# Machine-learning estimates (not simulated directly)

## cubic Ba3SnO (110) on cubic Rb2O (110)
ML-r2SCAN+rVV10 results
remark: this method failed a lab check
work per unit area to separate the interface into two free surfaces: 0.71 J/m2

## ZnIrF6 (R-3), (01-12) facet, from the bulk band edges
ML-r2SCAN meta-GGA results
valence band maximum below the vacuum level: 7.79 eV

## Ca2C3 (C2/m)
ML-r2SCAN+rVV10 results
rigidity modulus: 43.9 GPa

## CaMg2Ir9 (R-3m)
ML-r2SCAN meta-GGA results
Drude plasma frequency: 3.46 eV

## vacancy-ordered double perovskite Cs2ZrCl6 (110) covered by cubic SrZrO3 (110)
ML-r2SCAN+rVV10 with HSE06 band edges results
valence band lineup (SrZrO3 measured from Cs2ZrCl6): 1.44 eV

## tetragonal TaP (001) on monoclinic SrAl4O7 (100)
ML-r2SCAN+rVV10 results
remark: this method failed a lab check
work per unit area to separate the interface into two free surfaces: 1.61 J/m2

## MoFe3In6Si2 (R-3m), (0001) facet
ML-r2SCAN meta-GGA results
work function Φ: 4.20 eV

## CaCuGe3 (C2/m), Ca_Ge–Ge_Ca double antisite, charge: 0
ML-r2SCAN meta-GGA results
ΔE for site exchange of a nearby atom pair: 2.14 eV

## Nb3VB5Pb3O19 (P-1)
ML-r2SCAN meta-GGA results
rigidity modulus: 46.6 GPa

## Si2Ir6Ge (P-3m1)
ML-r2SCAN meta-GGA results
Drude plasma frequency: 6.17 eV

## PbHf0.75Ge0.25O3/SrZrO3 on LSAT(001)
an ML model of a dielectric-dependent hybrid with spin–orbit coupling results
remark: this method failed a lab check
valence band lineup (PbHf0.75Ge0.25O3 measured from SrZrO3): 1.25 eV

## ScAgTe2 (P2/m)
ML-r2SCAN+rVV10 results
CBM effective mass: 0.60 m_e